Within ML-r²SCAN, VCu$_{3}$Ba$_{2}$Se$_{6}$ (space group C2/c) is found to have a static permittivity of 17.3.

TiCd$_{2}$O$_{4}$ (space group P4$_{3}$22) was studied in ML-r²SCAN, where its static permittivity equals 21.4.